ML estimates for materials that may not exist (not simulated directly)

ML-r²SCAN gives tantalum hemicarbide deposited on aluminum arsenide (110) an interface energy per unit area of 1.50 J/m2.